Provenance: each value below was estimated by a machine-learned model emulating the named method, and none was calculated or measured. Some random noise has been added.

The value we adopt for the surrogate DFT (r2SCAN) energy of segregation (dopant at the optimal interface site minus dopant in the semiconductor) of LaGe on Ge(001) with one Te atom in place of a host Ge atom at the interface (remark: an idealized interface) is -2.67 eV.
Checked the surrogate DFT (r2SCAN) interfacial segregation energy (energy at the preferred interface site, taking the semiconductor interior as zero) for the Nb/Ge(001) interface with a single Sn atom replacing Ge (remark: an idealized interface) and got -0.4 eV.
With surrogate DFT (r2SCAN), the bulk-to-interface transfer energy (dopant energy at the best interface site minus that in the semiconductor) for the C_Si substitutional defect at the interface between Ti5Sn3 and Si(001) (remark: an idealized interface) is about -1.10 eV.
Question: For an interface between Ni3Si (Cu3Au type) and Ge(111) containing substitutional Be (remark: an idealized interface), what is the interface segregation energy in surrogate DFT (r2SCAN)? Answer: -0.5 eV.
For a system consisting of a single B atom replacing Si at an interface site in the Ti2Pd (relaxed from COD 1522585)/Si(110) stack (remark: an idealized interface), the surrogate DFT (r2SCAN) bulk-to-interface segregation energy is about -0.9 eV.
Note that the surrogate DFT (r2SCAN) minimum segregation energy (interface minus semiconductor interior, at the most favourable site) for the Li_i defect where YIn3 (relaxed from COD 1539399) meets Si(001) (remark: an idealized interface) is -0.6 eV.
This section concerns an interstitial Na atom at the interface of Si(110) with an overlayer of CaSi (CrB type) (remark: an idealized interface), whose segregation energy (final minus initial energy as the dopant leaves the semiconductor interior for the best interface site) in surrogate DFT (r2SCAN) is -0.2 eV.
For the vanadium interstitial at the buried interface of a-SiO2-covered Si(001) (remark: an idealized interface; a learned potential made the glass), the bulk-to-interface transfer energy (dopant energy at the best interface site minus that in the semiconductor) at the surrogate DFT (r2SCAN) level of theory is 0.3 eV.
The predicted bulk-to-interface segregation energy for the Pt/Si(001) heterointerface hosting an extra Zn atom between lattice sites (remark: an idealized interface), using surrogate DFT (r2SCAN), is -2.3 eV.
Using surrogate DFT (r2SCAN), we find that the segregation energy (negative when the best interface site is more stable than a site inside the semiconductor) for an interface between Y3Ge5 and Si(111) containing C on a host lattice site (remark: an idealized interface) is 0.3 eV.
In surrogate DFT (r2SCAN), the minimum segregation energy (interface minus semiconductor interior, at the most favourable site) associated with one Ga atom in place of a host Si atom at the YH2/Si(001) interface (remark: an idealized interface) is about -1.0 eV.
Question: For interstitial Li at the interface of Si(001) with an overlayer of a-Y0.8Sr0.2O1.4 (remark: an idealized interface; a learned potential made the glass), what is the bulk-to-interface transfer energy (dopant energy at the best interface site minus that in the semiconductor) in surrogate DFT (r2SCAN)? Answer: -0.7 eV.
Surrogate DFT (r2SCAN) | the TiAl/Si(001) interface with an extra Al atom between lattice sites (remark: an idealized interface) | segregation energy per atom (most stable interface position minus a position inside the semiconductor) | -2.13 eV
Surrogate DFT (r2SCAN) predicts the segregation energy for Bi occupying one Si site in the interfacial region of V (bcc)/SiGe(110) (remark: an idealized interface) to be -1.2 eV.
